{"formula": "Cs3B6H12S4Br", "sg": "P63mc", "xc": "ML-r²SCAN", "highest LO phonon frequency at Γ [1/cm]": 2625}
{"formula": "GdSc15O24", "sg": "C2", "xc": "ML-r²SCAN", "highest LO phonon frequency at Γ [1/cm]": 706}
{"formula": "CaAs2S4", "sg": "P-1", "xc": "ML-r2SCAN+rVV10", "highest LO phonon frequency at Γ [1/cm]": 403}
{"formula": "Gd3ScO6", "sg": "Ia-3", "xc": "ML-r²SCAN", "highest LO phonon frequency at Γ [1/cm]": 605}